Surrogate-model predictions

Task: estimate the ML-predicted r2SCAN+rVV10 result for BaTiF₆(11-20) grown on SrN₆(113).
Answer: work of separation (WoS) 0.54 J/m2

Q: What does ML-predicted r2SCAN+rVV10 give for C2/m Y2Si2O7(110) on R-3m Ba2NF(01-12)?
A: The work of separation (WoS) is 0.66 J/m2.

Q: What does ML-predicted r2SCAN+rVV10 give for Mo(100) grown on RbLuSe₂(10-14) (remark: this method failed a lab check: work of separation)?
A: The work of separation (WoS) is 1.25 J/m2.

Q: What does ML-predicted r2SCAN+rVV10 give for P-31c Ti6O(0001) on Fd-3m HfW2(111)?
A: The work of separation (WoS) is 6.18 J/m2.

Q: What does ML-predicted r2SCAN+rVV10 give for SrSn(001) grown on MoP(10-11)?
A: The work of separation (WoS) is 1.8 J/m2.

Q: What does ML-predicted r2SCAN+rVV10 give for CoAl(110) grown on SnF₃(100) (remark: this method failed a lab check: work of separation)?
A: The work of separation (WoS) is 0.65 J/m2.

Task: estimate the ML-predicted r2SCAN+rVV10 result for IrSi(011) grown on LaH₂(111).
Answer: work of separation (WoS) 2.41 J/m2

Q: What does ML-predicted r2SCAN+rVV10 give for AlB₂(0001) grown on 4H SiC(0001)A (remark: this method failed a lab check: work of separation)?
A: The work of separation (WoS) is 3.97 J/m2.

Task: estimate the ML-predicted r2SCAN+rVV10 result for Fe₃O₄(111) grown on InF₃(01-12) (remark: this method failed a lab check: work of separation).
Answer: work of separation (WoS) 1.32 J/m2

Q: What does ML-predicted r2SCAN+rVV10 give for CrGeTe₃(0001) grown on CaF₂(111)?
A: The work of separation (WoS) is 0.31 J/m2.

Task: estimate the ML-predicted r2SCAN+rVV10 result for CdCN₂(01-12) grown on LiB₃O₅(100).
Answer: work of separation (WoS) 0.83 J/m2

Task: estimate the ML-predicted r2SCAN+rVV10 result for P-62m Pd2Ge(11-21) on I4/mcm TiSb2(110).
Answer: work of separation (WoS) 2.22 J/m2